Surrogate-model predictions

At the ML-HSE06 level, a vacancy of C next to interstitial Si in 4H-SiC (remark: shallow levels aren't counted) shows a location of ε(+1/0) above the valence band edge of 1.75 eV.

According to ML-estimated HSE06, Fe replacing a Si atom next to a Na interstitial in α-quartz SiO2 (remark: shallow levels aren't counted) has a 0/-2 level, VBM-referenced of 7.31 eV.

At the estimated HSE06 level, a Mn_Y substitution paired with an iron interstitial in cubic Y2O3 (space group Ia-3) (remark: shallow levels aren't counted) shows a transition level above valence band (-1/-2) of 5.14 eV.

At the ML-predicted HSE06 level, the Cl_i defect immediately neighbouring an extra Cr atom between lattice sites in diamond cubic Si (remark: shallow levels aren't counted) shows a (+2/+1) level measured from the valence band maximum of 0.28 eV.

According to ML-estimated HSE06, a single C atom replacing O in the first coordination shell of the Sn-on-Al substitution in theta-Al2O3 (space group C2/m) (remark: shallow levels aren't counted) has a thermodynamic +4/+3 level above the valence band of 0.93 eV.

According to ML-predicted HSE06, Pd on Ge's site next to a vacancy of Si in zinc-blende SiGe (space group F-43m) (an ordered alloy) (remark: shallow levels aren't counted) has a transition level above valence band (0/-1) of 0.37 eV.

According to ML-HSE06, interstitial Co with a single W atom replacing Hf as its nearest neighbour in baddeleyite-type HfO2 (remark: shallow levels aren't counted) has a transition level above valence band (-1/-2) of 5.15 eV.

At the ML-HSE06 level, a single Cl interstitial and Hf on the Zn sublattice on neighbouring sites in zinc-blende ZnS (remark: shallow levels aren't counted) shows a thermodynamic +2/+1 level above the valence band of 0.24 eV.